ScGaTe3 in Cmc21 | ML-HSEsol | ε_inf: 9.1
AgFe(CrO₄)₂ in C2/m | ML-HSE06 | ε_inf: 4.66